# Output of a DFT surrogate for materials that may not exist (not simulated directly)

Q: What does ML-r2SCAN+D3 give for melt-quenched amorphous Se–S (22 at.% Se and 78 at.% S) (remark: a learned potential made the glass)?
A: The estimated E_g excluding tail states is 2.3 eV.

Task: estimate the ML-r2SCAN result for melt-quenched amorphous GeMgOx (Ge:Mg = 86:14) (remark: a learned potential made the glass).
Answer: estimated band gap E_g including band-tail states 3.4 eV

Task: estimate the ML-r2SCAN result for amorphous Si91Sc9 oxynitride with 36% N (remark: a learned potential made the glass).
Answer: estimated band gap E_g including band-tail states 3.2 eV

Q: What does ML-r2SCAN+D3 give for melt-quenched amorphous Ge–Si–As–Se (19 at.% Ge, 26 at.% Si, 12 at.% As and 43 at.% Se) (remark: a learned potential made the glass)?
A: The estimated E_g excluding tail states is 1.6 eV.

Q: What does ML-r2SCAN+D3 give for melt-quenched amorphous Ge–Te–Se (43 at.% Ge, 36 at.% Te and 21 at.% Se) (remark: a learned potential made the glass)?
A: The estimated E_g excluding tail states is 1.1 eV.

Task: estimate the ML-HSE06 result for amorphous Si52Mg36Y12 oxide (remark: a learned potential made the glass).
Answer: estimated band gap E_g including band-tail states 5.6 eV

Task: estimate the ML-r2SCAN result for amorphous Te75Sc25 oxide (remark: a learned potential made the glass).
Answer: estimated band gap E_g including band-tail states 2.5 eV

Q: What does ML-HSE06 give for melt-quenched amorphous As–Sb–Se (9 at.% As, 10 at.% Sb and 81 at.% Se) (remark: a learned potential made the glass)?
A: The estimated E_g excluding tail states is 1.8 eV.

Task: estimate the ML-r2SCAN result for melt-quenched amorphous SiScLaOx (Si:Sc:La = 88:9:3) (remark: a learned potential made the glass).
Answer: estimated band gap E_g including band-tail states 4.7 eV

Task: estimate the ML-r2SCAN result for amorphous Y37Sb35Al28 oxynitride with 25% N (remark: a learned potential made the glass).
Answer: estimated band gap E_g including band-tail states 2.6 eV

Task: estimate the ML-HSE06 result for melt-quenched amorphous Ge-Al-O-N (cation ratio Ge:Al = 74:26, N/(N+O) = 0.37) (remark: a learned potential made the glass).
Answer: estimated band gap E_g including band-tail states 3.6 eV

Q: What does ML-r2SCAN+D3 give for melt-quenched amorphous Ge–Si–Te–Se (21 at.% Ge, 16 at.% Si, 47 at.% Te and 16 at.% Se) (remark: a learned potential made the glass)?
A: The estimated E_g excluding tail states is 1.2 eV.